1. TiSn₃Sb₅ (Cmmm): ML-r²SCAN bare plasma frequency ω_pl 3.93 eV
2. monolayer arsenene on TiTe2: ML-r²SCAN+rVV10 with HSE06 band edges (remark: this method failed a lab check) Schottky barrier to the conduction band 1.31 eV